Approximate values from a learned model for materials that may not exist (not calculations).

| formula | symmetry | case | method | remark | result |
|---|---|---|---|---|---|
| WMoS$_4$ | Cmm2, orthorhombic | H interstitial defect ($\mathrm{H_{i}}$) | ML-HSE | further charges may be stable | transition level above valence band (0/-1) 1.27 eV |
| SmAg2In2 | P4/nmm | - | ML-r²SCAN | 4f levels left out | predicted band gap 0.00 eV |
| PtZn/AlN(000$\bar{1}$) Schottky contact | - | - | ML-r²SCAN with HSE06 band edges | this method failed a lab check | electron barrier 3.38 eV |
| CuPd(110) on top of Ti-ended Ti$_2$AlN(0001) (211 MAX type) | - | - | ML-r²SCAN+rVV10 | this method failed a lab check | work of separation 5.04 J/m² |